Machine-learning estimates, not calculations

Crystal  Space group  System  Method  Result
h-BN  P63/mmc  Fe–B defect pair (FeB–BN)  surrogate hybrid DFT (HSE06)  pair binding energy for neutral defects (isolated defects minus complex) 1.9 eV
wurtzite GaN  -  Y–K defect pair (YGa–KGa)  ML-estimated hybrid DFT (HSE06)  pair binding energy for K_Ga′ + Y_Ga^× -> (K_Ga-Y_Ga)′ (isolated defects minus complex) 0.13 eV
zinc-blende GaAs  F-43m  Ca on Ga's site next to a vacancy of Ga  estimated hybrid DFT (HSE06)  pair binding energy for neutral defects (isolated defects minus complex) 1.02 eV
beta-Ga2O3  C2/m  Fe–As defect pair (FeGa–AsGa)  estimated hybrid DFT (HSE06)  pair binding energy for E_F = E_v + E_g/2 (isolated defects minus complex) 0.05 eV
HfO2  Pca21  Na–La defect pair (NaHf–LaHf)  surrogate hybrid DFT (HSE06)  pair binding energy for neutral defects (isolated defects minus complex) 0.85 eV
C  Fd-3m  C–O defect pair (C_i–O_C)  ML-estimated hybrid DFT (HSE06)  pair binding energy for O_C^× + C_i^× -> (O_C-C_i)^× (isolated defects minus complex) 5.34 eV
rhombohedral LaAlO3  R-3c  Sr–Ge defect pair (SrLa–GeLa)  ML-hybrid DFT (HSE06)  pair binding energy for Ge_La′ + Sr_La′ -> (Ge_La-Sr_La)′′ (isolated defects minus complex) -0.04 eV
2H-AlN  -  Li–As defect pair (LiAl–AsN)  surrogate hybrid DFT (HSE06)  pair binding energy for As_N^× + Li_Al′ -> (As_N-Li_Al)′ (isolated defects minus complex) 1.8 eV
zinc-blende SiGe  F-43m  vacancy–Mg defect pair (VGe–MgGe), compositionally ordered alloy  surrogate hybrid DFT (HSE06)  pair binding energy for Mg_Ge^× + V_Ge^× -> (Mg_Ge-V_Ge)^× (isolated defects minus complex) 1.47 eV
rutile GeO2  P42/mnm  W–W defect pair (WGe–WGe)  surrogate hybrid DFT (HSE06)  pair binding energy for W_Ge^× + W_Ge^• -> (W_Ge-W_Ge)^• (isolated defects minus complex) 0.78 eV
zinc-blende ZnS  F-43m  Cu–Ag defect pair (CuZn–AgZn)  surrogate hybrid DFT (HSE06)  pair binding energy for Ag_Zn^× + Cu_Zn^× -> (Ag_Zn-Cu_Zn)^× (isolated defects minus complex) 0.28 eV
hexagonal La2O3  P-3m1  Fe–vacancy defect pair (Fe_i–V_La)  ML-estimated hybrid DFT (HSE06)  pair binding energy for neutral defects (isolated defects minus complex) 6.65 eV
bixbyite In2O3  Ia-3  vacancy–As defect pair (VIn–AsIn)  ML-predicted hybrid DFT (HSE06)  pair binding energy for As_In^•• + V_In′′′ -> (As_In-V_In)′ (isolated defects minus complex) 2.76 eV
alpha-quartz SiO2  P3221  P on O's site next to Zr on Si's site  ML-estimated hybrid DFT (HSE06)  pair binding energy for neutral defects (isolated defects minus complex) 0.33 eV
zincite (ZnO)  -  Ti–In defect pair (TiZn–InZn)  ML-estimated hybrid DFT (HSE06)  pair binding energy for In_Zn^• + Ti_Zn^• + e⁻ -> (In_Zn-Ti_Zn)^• (isolated defects minus complex) -0.26 eV
2H-WS2  P63/mmc  Hf on W's site next to a vacancy of W  ML-estimated hybrid DFT (HSE06)  pair binding energy for E_F = E_v + E_g/2 (isolated defects minus complex) 0.61 eV
beta-Si3N4  P63/m  Si–As defect pair (SiN–AsSi)  ML-hybrid DFT (HSE06)  pair binding energy for p-type limit, E_F = E_v (isolated defects minus complex) 0.33 eV
InGaZnO4  P2/m  F–Ba defect pair (FO–BaZn), compositionally ordered alloy  ML-hybrid DFT (HSE06)  pair binding energy for Ba_Zn^× + F_O^• -> (Ba_Zn-F_O)^• (isolated defects minus complex) 0.41 eV
4H-SiC  P63mc  S–Mo defect pair (SC–MoC)  ML-predicted hybrid DFT (HSE06)  pair binding energy for Mo_C^× + S_C^•• -> (Mo_C-S_C)^•• (isolated defects minus complex) 0.19 eV
cubic Sc2O3  -  Ge–Ca defect pair (GeSc–CaSc)  ML-hybrid DFT (HSE06)  pair binding energy for neutral defects (isolated defects minus complex) 4.48 eV
diamond-cubic Ge  Fd-3m  P on Ge's site next to interstitial C  ML-estimated hybrid DFT (HSE06)  pair binding energy for P_Ge^• + C_i′ + e⁻ -> (P_Ge-C_i)′ (isolated defects minus complex) 1 eV
monoclinic ZrO2  P21/c  Ta on Zr's site next to interstitial Na  ML-predicted hybrid DFT (HSE06)  pair binding energy for Ta_Zr^× + Na_i^× -> (Ta_Zr-Na_i)^× (isolated defects minus complex) 0.33 eV
HfZrO4  Pc  Mg on Zr's site next to Na on Hf's site, an ordered alloy  estimated hybrid DFT (HSE06)  pair binding energy for Mg_Zr′ + Na_Hf′ -> (Mg_Zr-Na_Hf)′′ (isolated defects minus complex) 0.89 eV
corundum (Al2O3)  -  Co–Zn defect pair (Co_i–Zn_Al)  ML-predicted hybrid DFT (HSE06)  pair binding energy for n-type limit, E_F = E_c (isolated defects minus complex) 0.14 eV